Within ML-r²SCAN+rVV10 with HSE06 band edges, the Cu$_3$Au(111)/monolayer PtS$_2$ contact (remark: this method failed a lab check) is found to have a Schottky barrier Φ$_n$ of 0.96 eV.
Within ML-r²SCAN+rVV10 with HSE06 band edges, the Ta$_2$Se/monolayer α-In$_2$Se$_3$ (tetrahedral In down) contact (remark: this method failed a lab check) is found to have a Schottky barrier Φ$_n$ of 0.13 eV.